ML-r2SCAN+D3 gives amorphous Si23Te77 (remark: a learned potential made the glass) an E_form of 0.05 eV atom⁻¹.

ML-r²SCAN predicts that amorphous Si59Sr34Ti7 oxide (remark: a learned potential made the glass) has an E_form of -3.10 eV atom⁻¹.

ML-r²SCAN predicts that amorphous SiAlTiOxNy (Si:Al:Ti = 50:43:7, O:N = 68:32) (remark: a learned potential made the glass) has an E_form of -2.34 eV atom⁻¹.

ML-r2SCAN+D3 gives glassy Ge33Sb32Se4S31 (at.%) (remark: a learned potential made the glass) an E_form of -0.06 eV atom⁻¹.

ML-r²SCAN predicts that amorphous Si₀.₄₄Y₀.₃₉Ta₀.₁₇O₁.₈₉ (remark: a learned potential made the glass) has an E_form of -3.27 eV atom⁻¹.

ML-r²SCAN predicts that amorphous TeYOxNy (Te:Y = 83:17, O:N = 80:20) (remark: a learned potential made the glass) has an E_form of -1.53 eV atom⁻¹.

ML-r²SCAN predicts that amorphous Ti45Si42Al13 oxynitride with 37% N (remark: a learned potential made the glass) has an E_form of -2.23 eV atom⁻¹.

ML-r²SCAN predicts that amorphous Si58Ta42 oxynitride with 40% N (remark: a learned potential made the glass) has an E_form of -2.07 eV atom⁻¹.

ML-r²SCAN gives amorphous Ag53Al31La16 oxide (remark: a learned potential made the glass) an E_form of -2.19 eV atom⁻¹.

ML-r²SCAN predicts that amorphous Si₀.₅₄Ti₀.₄₂Y₀.₀₄O₁.₉₈ (remark: a learned potential made the glass) has an E_form of -2.98 eV atom⁻¹.

ML-r2SCAN+D3 predicts that amorphous Ge₀.₀₄Si₀.₀₈Se₀.₇S₀.₁₈ (remark: a learned potential made the glass) has an E_form of -0.07 eV atom⁻¹.

ML-r²SCAN predicts that amorphous La₀.₅Al₀.₃₈Si₀.₁₂O₁.₅₆ (remark: a learned potential made the glass) has an E_form of -3.42 eV atom⁻¹.

ML-r²SCAN gives amorphous Mg53Si39La8 oxynitride with 8% N (remark: a learned potential made the glass) an E_form of -2.84 eV atom⁻¹.

ML-r²SCAN predicts that amorphous S51Mg36Al13 oxide (remark: a learned potential made the glass) has an E_form of -2.59 eV atom⁻¹.

ML-r²SCAN gives amorphous Si46La33Al12Y9 oxide (remark: a learned potential made the glass) an E_form of -3.33 eV atom⁻¹.

ML-r2SCAN+D3 predicts that amorphous Sb20Si26S54 (remark: a learned potential made the glass) has an E_form of -0.44 eV atom⁻¹.